Estimates for ideal, clean interfaces

estimated r2SCAN+rVV10 predicts that cubic ThN(100) on top of orthorhombic GeS(100) (remark: this method failed a lab check: work of separation) has a work per unit area to separate the interface into two free surfaces of 1.36 J m-2.
estimated r2SCAN+rVV10 predicts that tetragonal CrO$_{2}$(100) on top of cubic Nb$_{3}$Pt(110) has a work per unit area to separate the interface into two free surfaces of 4.44 J m-2.
estimated r2SCAN+rVV10 gives Fm-3m TbAs(100) on Cmcm TaB(010) a work per unit area to separate the interface into two free surfaces of 2.71 J m-2.
estimated r2SCAN+rVV10 predicts that I4/mmm Gd2BiO2(101) on P-3m1 La2O3(0001) (remark: this method failed a lab check: work of separation) has a work per unit area to separate the interface into two free surfaces of 1 J m-2.
estimated r2SCAN+rVV10 predicts that P63/mmc La(0001) on Pnma Ca3SiO(100) (remark: this method failed a lab check: work of separation) has a work per unit area to separate the interface into two free surfaces of 1.13 J m-2.
estimated r2SCAN+rVV10 gives orthorhombic NiGe(001) on top of tetragonal TiAl(110) a work per unit area to separate the interface into two free surfaces of 2.83 J m-2.
estimated r2SCAN+rVV10 gives cubic CoGa(110) on top of monoclinic Pt$_{3}$Si(10$\bar{1}$) a work per unit area to separate the interface into two free surfaces of 3.04 J m-2.
estimated r2SCAN+rVV10 gives the Y(0001)/ZrO$_{2}$($\bar{1}$11) (baddeleyite type) interface (remark: this method failed a lab check: a work of adhesion's change between two substrates) a reversible work per unit area to separate the interface into two free surfaces of 1.96 J m-2.
estimated r2SCAN+rVV10 predicts that tetragonal TaMoN(001) on top of hexagonal AlB$_{2}$(0001) has a work per unit area to separate the interface into two free surfaces of 2.09 J m-2.
estimated r2SCAN+rVV10 predicts that orthorhombic FeAl$_{6}$(001) on top of tetragonal V$_{3}$B$_{2}$(100) has a work per unit area to separate the interface into two free surfaces of 4.12 J m-2.
estimated r2SCAN+rVV10 gives rhombohedral Bi(01$\bar{1}$2) on top of tetragonal Hf$_{3}$Si$_{2}$(110) a work per unit area to separate the interface into two free surfaces of 2.7 J m-2.
estimated r2SCAN+rVV10 gives tetragonal CoPt(100) on top of hexagonal K$_{3}$As(10$\bar{1}$0) (remark: this method failed a lab check: work of separation) a work per unit area to separate the interface into two free surfaces of 1.48 J m-2.
estimated r2SCAN+rVV10 predicts that hexagonal NbN(10$\bar{1}$0) on top of cubic BaO(100) (remark: this method failed a lab check: work of separation) has a work per unit area to separate the interface into two free surfaces of 0.76 J m-2.
estimated r2SCAN+rVV10 predicts that tetragonal Nb$_{3}$Si(100) on top of tetragonal TiAl$_{3}$(112) has a work per unit area to separate the interface into two free surfaces of 3.53 J m-2.
estimated r2SCAN+rVV10 predicts that tetragonal TiAlN$_{2}$(001) [rock salt (100)] on top of cubic SrSe(100) (remark: this method failed a lab check: work of separation) has a work per unit area to separate the interface into two free surfaces of 0.67 J m-2.
estimated r2SCAN+rVV10 gives F-43m NiMnSb(111) on Pm-3m YbHg(110) a work per unit area to separate the interface into two free surfaces of 2.18 J m-2.
estimated r2SCAN+rVV10 gives Pnma PtSi(101) on Fm-3m Co(110) a work per unit area to separate the interface into two free surfaces of 3.56 J m-2.
estimated r2SCAN+rVV10 gives hexagonal Y$_{5}$Ge$_{3}$(10$\bar{1}$0) on top of cubic KCl(110) (remark: this method failed a lab check: work of separation) a work per unit area to separate the interface into two free surfaces of 0.73 J m-2.
estimated r2SCAN+rVV10 predicts that Na(110) on PtSi(011) (MnP structure) (remark: this method has passed no lab check, and failed one on pairs that react) has a reversible work per unit area to separate the interface into two free surfaces of 1.6 J m-2.
estimated r2SCAN+rVV10 predicts that hexagonal Ta$_{2}$GaC(0001) on top of hexagonal YB$_{2}$(10$\bar{1}$1) has a work per unit area to separate the interface into two free surfaces of 3.47 J m-2.
estimated r2SCAN+rVV10 predicts that cubic AuZn(100) on top of tetragonal AgAlS$_{2}$(110) (remark: this method failed a lab check: work of separation) has a work per unit area to separate the interface into two free surfaces of 1.15 J m-2.
estimated r2SCAN+rVV10 predicts that CaCu5-type YCo$_{5}$(10$\bar{1}$0) on top of tetragonal TiAl$_{3}$(112) has a work per unit area to separate the interface into two free surfaces of 4.07 J m-2.
estimated r2SCAN+rVV10 gives tetragonal Hf$_{5}$Te$_{4}$(110) on top of chalcopyrite AgGaTe$_{2}$(101) (remark: this method failed a lab check: work of separation) a work per unit area to separate the interface into two free surfaces of 0.73 J m-2.
estimated r2SCAN+rVV10 predicts that P63mc ZnS(10-10) [4H polytype] on P-3m1 MgCl2(0001) has a work per unit area to separate the interface into two free surfaces of 0.17 J m-2.